README: all listed values are machine-learned estimates of what the stated method would give and should not be cited as calculations or measurements. Some random noise has been added.

Our surrogate r²SCAN estimate of the relaxed separation work (lower of the values for leaving the impurity on the film or on the substrate) for Ni (111) on ZrSiO4 (101) with 13.6 P atoms per square nanometre trapped beneath the film (remark: not checked against measurements) is 0.25 J/m^2.
The surrogate r²SCAN value of the separation energy per unit area (after relaxation, impurity kept on the side that minimizes the energy) for Os (0001) on β-gallia-type Ga2O3 (100) with 14.2 atoms of Si per square nanometre where the two meet (remark: not checked against measurements) is 0.0 J/m^2.
Based on surrogate r²SCAN, the work of adhesion (energy per area to part the interface into relaxed surfaces, leaving the impurity where the energy is lower) for the TiN (001)/TaSi2 (10-11) interface after the addition of C at a coverage of 0.50 ML (remark: not checked against measurements) is estimated at about 0.47 J/m^2.
The relaxed separation energy per unit area for the W (110)/La2SiO5 (-101) stack with 6.9 atoms/nm² of N between the layers (remark: not checked against measurements), according to surrogate r²SCAN, is 0.6 J/m^2.
Entry for Cu (001) deposited over 2.6 atoms/nm² of Si on NbC (110) (remark: not checked against measurements): surrogate r²SCAN relaxed separation energy per unit area = 2.5 J/m^2.
For Ga (010) on AlF3 (10-10) with C impurities at 5.8e14 cm⁻² where the two meet (remark: not checked against measurements), we find the surrogate r²SCAN interfacial work of separation to be about 0.04 J/m^2.
Note on Pt (001) deposited over 12.2 atoms/nm² of H on baddeleyite-type HfO2 (-111) (remark: this method failed a lab check: a work of adhesion's change between two substrates): relaxed work of separation with surrogate r²SCAN+rVV10 is about 0.7 J/m^2.
The surrogate r²SCAN data give the separation energy per unit area (after relaxation, impurity kept on the side that minimizes the energy) for an overlayer of Ni (001) on TiO2-terminated BaTiO3 (001) with an amount of Si equivalent to 1/2 ML at the buried interface (remark: not checked against measurements) as about 1.57 J/m^2.
Estimated film-substrate work of separation (including relaxation, with the impurity remaining on the surface where it is more stable) for the interface between Ta (110) and bixbyite-type In2O3 (110) containing N at 1/3 monolayer coverage (remark: this method failed a lab check: a work of adhesion's change between two substrates) (surrogate r²SCAN+rVV10): 2.4 J/m^2.
Evaluating the work of separation (relaxed separated slabs minus the joined interface, per unit area, with the impurity on its preferred side) for the interface between Ag (111) and Ti-terminated Ti5Si3 (10-11) containing an amount of S equivalent to 1/2 ML (remark: this method has passed no lab check, and failed one on pairs that react) with surrogate r²SCAN+rVV10 gives 0.83 J/m^2.
Note that the surrogate r²SCAN relaxed work of separation (impurity left on the energetically preferred surface) for a film of Bi (0001) on ZnO (10-10) with 4.5 F atoms per square nanometre at the interface (remark: not checked against measurements) is 0.82 J/m^2.
